Estimates for ideal, clean interfaces

## Rh(111) on C-ended Ti3AlC(001) (antiperovskite structure)
ML-predicted r²SCAN+rVV10 results
remark: this method has passed no lab check, and failed one on pairs that react
separation work: 4.7 J m⁻²

## LaPb3 (100) (Pm-3m)/Zr5Te6 (11-20) (P-3m1) junction
ML-predicted r²SCAN+rVV10 results
ideal work of separation (W_sep): 1.5 J m⁻²

## PdTe (10-11) (P6_3/mmc)/Co2MnGa (111) (Fm-3m) junction
ML-predicted r²SCAN+rVV10 results
ideal work of separation (W_sep): 2.8 J m⁻²

## Cu2SnS3 (010) (Cc)/CuBr (110) (F-43m) junction
ML-predicted r²SCAN+rVV10 results
ideal work of separation (W_sep): 0.8 J m⁻²

## Fm-3m NaCl(100) on P4/nmm PrOBr(001)
ML-predicted r²SCAN+rVV10 results
ideal work of separation (W_sep): 0.4 J m⁻²

## Im-3m Na(100) on I4/m Ti5Se4(110)
ML-predicted r²SCAN+rVV10 results
ideal work of separation (W_sep): 0.6 J m⁻²

## HoHg (110) (Pm-3m)/Bi2Se3 (0001) (R-3m) junction
ML-predicted r²SCAN+rVV10 results
remark: this method failed a lab check: work of separation
ideal work of separation (W_sep): 1.6 J m⁻²

## NbRu (101) (P4/mmm)/Ni3P (110) (I-4) junction
ML-predicted r²SCAN+rVV10 results
ideal work of separation (W_sep): 3.9 J m⁻²